All values below are estimates from a machine-learned model of what the named method would give, not calculations or measurements. Some random noise has been added.

For the NiAl(110)-on-NiSi2(110) (fluorite structure) interface carrying O impurities at 7.8e14 cm⁻² (remark: this method has passed no lab check, and failed one on pairs that react), the impurity-modified work of separation expected from estimated r2SCAN+rVV10 is 1.18 J/m².
Turning to an interface holding S at a coverage of 3/4 ML between Fe(110) and WO3(001) (monoclinic tungsten trioxide structure) (remark: this method failed a lab check: a work of adhesion's change between two substrates), the estimated r2SCAN+rVV10 film-substrate work of separation (including relaxation, with the impurity remaining on the surface where it is more stable) amounts to 0.58 J/m².
Here the separation energy per unit area (after relaxation, impurity kept on the side that minimizes the energy) for the interface between V(110) and rhombohedral oxyfluoride-type YOF(0001) containing an amount of C equivalent to 0.62 ML (remark: not checked against measurements) is given by estimated r2SCAN as 0.66 J/m².
The table lists the estimated r2SCAN relaxed interfacial work of separation for a film of TiN(001) on La-ended X1 oxyorthosilicate-type La2SiO5(010) with F at an areal density of 4.0 nm^-2 at the interface (remark: not checked against measurements) as 1.3 J/m2.
Note on Tl(0001)/TaN-ended ε-Fe2N-type Ta2N(11-21) with 4.9 Si atoms per square nanometre between film and substrate (remark: this method has passed no lab check, and failed one on pairs that react): work of separation with estimated r2SCAN+rVV10 is 1.2 J/m².
For Ta-ended Ta2AlC(0001) (211 MAX structure) covered first with 13.3 atoms of H per square nanometre and then with TiN(001) (remark: not checked against measurements), the relaxed work of separation (impurity left on the energetically preferred surface) at the estimated r2SCAN level of theory is about 0.6 J/m².
Estimated r2SCAN relaxed interfacial work of separation for an interface holding 11.0 atoms of C per square nanometre between Ni(001) and In2O3(110) (bixbyite structure) (remark: not checked against measurements): about 1.45 J/m².
The estimated r2SCAN result for the separation energy per unit area (after relaxation, impurity kept on the side that minimizes the energy) of Au(001)/rutile-type IrO2(101) with a sheet density of 1.3e15 Mg atoms per cm² between film and substrate (remark: not checked against measurements) is about 2.67 J/m².
The value we adopt for the estimated r2SCAN impurity-modified work of separation of In(101) on Al-ended V2AlC(0001) (211 MAX structure) with 0.43 ML of Cl between them (remark: not checked against measurements) is about 0.5 J/m2.
For the Ga(010)/polar orthorhombic hafnia-type ZrO2(110) stack with O at a dose of 8.1e14 cm^-2 between the layers (remark: not checked against measurements), the estimated r2SCAN relaxed work of separation is 1.8 J/m².
The estimated r2SCAN result for the relaxed separation work of Sn(100) in contact with rhombohedral MoB2-type MoB2(10-14) across an interface containing Mn at a coverage of 0.60 ML (remark: not checked against measurements) is 2.80 J/m2.
For the interfacial work of separation (both surfaces relaxed, impurity retained by the one that binds it more strongly) of an interface holding 1.1e15 atoms/cm² of S between Cd(0001) and B-ended CuAl2-type Mo2B(001) (remark: not checked against measurements), estimated r2SCAN yields about 0.52 J/m².
The relaxed work of separation for the Tl(0001)/SnO2-ended cubic perovskite-type BaSnO3(001) junction incorporating 2.5 atoms of C per square nanometre (remark: not checked against measurements), according to estimated r2SCAN, is 0.2 J/m².
For a film of Mo(110) on AlPO4(10-12) (berlinite structure) with 1.1e15 Cl atoms per square centimetre at the interface (remark: this method failed a lab check: a work of adhesion's change between two substrates), the estimated r2SCAN+rVV10 relaxed adhesion energy (work per area to split the interface, minimized over which surface keeps the impurity) is 0.4 J/m².
The estimated r2SCAN value of the work of separation (relaxed separated slabs minus the joined interface, per unit area, with the impurity on its preferred side) for the V(110)/rutile-type TiO2(100) interface after the addition of S at a dose of 9.9e14 cm^-2 (remark: not checked against measurements) is 0.19 J/m2.
With the estimated r2SCAN+rVV10 functional, the relaxed film-substrate work of separation for Au(111) deposited over 1.3e15 atoms/cm² of F on VB(101) (CrB structure) (remark: this method has passed no lab check, and failed one on pairs that react) works out to 0.3 J/m2.
At the estimated r2SCAN level, the work of separation (relaxed separated slabs minus the joined interface, per unit area, with the impurity on its preferred side) for Pd(111) on rutile-type OsO2(110) with an amount of S equivalent to 0.40 ML trapped beneath the film (remark: not checked against measurements) is 1.6 J/m².
